Compound & Symmetry & System & Functional & Remark & Result \\
\hline
AlSc on amorphous HfO2 with 7 O/nm² between them & - & - & ML-r²SCAN & a learned potential made the glass & ideal work of separation with unrelaxed surfaces 3.39 J/m² \\
Al$_{0.25}$Ga$_{0.75}$Sb/In$_{0.0625}$Ga$_{0.9375}$Sb heterojunction (substrate: InAs(110)) & - & - & ML-HSE06 with spin–orbit coupling & this method failed a lab check & valence band discontinuity ΔE$_v$ (positive if higher in Al$_{0.25}$Ga$_{0.75}$Sb) -0.14 eV \\
PbTi$_2$O$_6$ & No. 60 & - & ML-r2SCAN+rVV10 & - & shear modulus μ 74 GPa \\
KNiF$_3$ & No. 166 & - & ML-r2SCAN+U & without LO-TO splitting & top zone-centre optical mode 495 cm-1 \\
ScFe$_2$Bi$_3$O$_9$ & No. 126 & - & ML-HSE & - & formation energy per atom -1.71 eV/atom \\
K$_2$LiPaSe$_4$ & No. 10 & - & ML-r2SCAN+rVV10 & - & average electron effective mass 9.8 m₀ \\
Y (0001)/LaScO$_3$ (010) & - & - & ML-r2SCAN+rVV10 with HSE06 band edges & - & n-type Schottky barrier 1.60 eV \\
GeRuO$_3$ & No. 164 & - & ML-r²SCAN & - & compression modulus 119 GPa \\
SrMoO$_4$ & No. 14 & oxygen vacancy & ML-HSE & further charges may be stable & charge-state transition level (+/0) referenced to the VBM 4.23 eV \\
BeZn$_2$P$_2$ & No. 194 & - & ML-HSE & - & predicted band gap 0.74 eV \\
PdGa$_5$/ZnTe (110) interface & - & - & ML-r2SCAN with HSE06 band edges & this method failed a lab check & n-type Schottky barrier 1.13 eV \\
WIr/CdS (10$\bar{1}$0) interface & - & - & ML-r2SCAN with HSE06 band edges & this method failed a lab check & n-type Schottky barrier 0.15 eV \\
1L-WSSe (S side down) on an Au (111) electrode & - & - & ML-r2SCAN+rVV10 & - & work of separation without relaxation 0.59 J/m² \\
La$_3$WO$_6$(BO$_3$) & No. 173 & - & ML-HSE & - & electronic dielectric constant 3.90 \\
Tl solute in Al at 800 K & - & - & ML-r²SCAN & - & grain boundary segregation free energy -0.74 eV \\
PdCd7P16 & P1 & - & ML-r²SCAN & - & r2SCAN high-frequency relative permittivity 11.9 \\
NaCeP$_2$O$_7$ & No. 62 & - & ML-r2SCAN+U & - & compression modulus 68 GPa \\
LiScW$_2$O$_8$(0 1 1) surface & No. 15 & - & ML-r²SCAN & - & ionization potential 8.14 eV \\
PbCuPdO$_3$ & No. 19 & neutral oxygen vacancy, O-rich & ML-r²SCAN & - & formation energy 2.33 eV \\
ScIn$_4$N$_5$ & No. 1 & - & ML-r2SCANh & - & formation energy per atom -0.43 eV/atom \\
monolayer h-BN on Ti(0001) & - & - & ML-r2SCAN+rVV10 & - & work of separation without relaxation 1.81 J/m² \\
Nb$_2$NiPd$_9$ & No. 123 & - & ML-r²SCAN & - & predicted band gap 0.00 eV \\
Ge & No. 194 & dilute Sr solute & ML-r²SCAN & - & heat of solution with respect to the pure elemental solute 1.49 eV \\
a-SiLaON (24.3 at.% Si, 13.1 at.% La, 51.3 at.% O and 11.3 at.% N) & - & - & ML-r²SCAN & a learned potential made the glass & per-atom formation energy -2.85 eV/atom \\